However they are worded, all statements below give machine-learned estimates of the named method's results, not calculations or measurements. Some random noise has been added.

Estimated complex binding energy for neutral defects (isolated defects minus complex) for Se on Si's site next to Zr on Si's site in diamond cubic Si (Fd-3m) (ML-predicted HSE06): 1.51 eV.
With the ML-predicted r2SCAN+rVV10 functional, the film-substrate work of separation (including relaxation, with the impurity remaining on the surface where it is more stable) for the Ag (111)-on-Ta-terminated TaB₂ (0001) interface carrying 3.5 atoms of nitrogen per square nanometre (remark: this method has passed no lab check, and failed one on pairs that react) works out to 2.78 J/m².
The relaxed separation energy per unit area that ML-predicted r2SCAN assigns to a layer of RuAl (110) on a substrate of W₂C (111) with 10.2 chromium atoms per square nanometre sandwiched between them (remark: not checked against measurements) is 4.3 J/m².
In the case of a Cl dopant on an O site adjacent to interstitial O in hafnon (HfSiO4), the E_b (energy released on pairing) for neutral defects from ML-predicted HSE06 is about 2.9 eV.
Note on an interface holding 9.0 atoms of carbon per square nanometre between Pt₃Sn (111) and O-terminated PdCoO₂ (0001) (remark: not checked against measurements): relaxed work of separation (cost per unit area of detaching the film, with the impurity on the more favourable face) with ML-predicted r2SCAN is about 1.65 J/m².
This section concerns an interstitial zinc atom at the alpha-FeSi₂ (tetragonal)/Si (100) interface (remark: an idealized interface), whose segregation energy (negative when the best interface site is more stable than a site inside the semiconductor) in ML-predicted r2SCAN is -2.24 eV.
Applied to a complex of germanium-site copper and zinc at an interstitial site in zinc-blende Si0.5Ge0.5 (ordered alloy phase), ML-predicted HSE06 gives the binding energy (positive if they attract) (between neutral defects) as about 2.1 eV.
The predicted interfacial dopant segregation energy for a single gallium atom replacing Si located at the Si (100)/PdSn₃ (relaxed from COD 1536193) boundary (remark: an idealized interface), using ML-predicted r2SCAN, is about -1.04 eV.
Within ML-predicted HSE06, the sequential binding energy (energy with which the preformed neutral cluster holds one further neutral interstitial) for zirconium at an interstitial site trapped by the Zn3V complex in diamond cubic Si (Fd-3m) comes to about 2.42 eV.
If ML-predicted HSE06 is used for a Br dopant on an As site complexed with Ti in an interstitial position in cubic BAs (#216), the resulting association energy (energy released on pairing) for neutral defects is 1.36 eV.
Property: binding energy E_b (neutral defects, energy cost of separating the pair); system: interstitial Ag next to interstitial Li in InGaZnO4 (P2/m, an ordered alloy); ML-predicted HSE06 value: 0.8 eV.
With ML-predicted HSE06, the complex binding energy for neutral pair from neutral constituents (positive = bound) for W on Cd's site next to interstitial Cu in zinc-blende CdTe (F-43m) is 0.9 eV.
Turning to a single silver interstitial bound to a cluster of four N substituted next to a vacancy in diamond cubic Si (remark: all defects neutral), the ML-predicted HSE06 interstitial trapping energy amounts to 2.0 eV.
